Surrogate-model predictions for real and hypothetical materials (not calculations):

With ML-r2SCAN+rVV10, we obtain for SrLu₂ScBi₄ (space group P2/m) a lightness (L*) of 66.4. With ML-r²SCAN, we obtain for MnNb5Pt2 (space group P-4m2) a lightness (L*) of 83.6.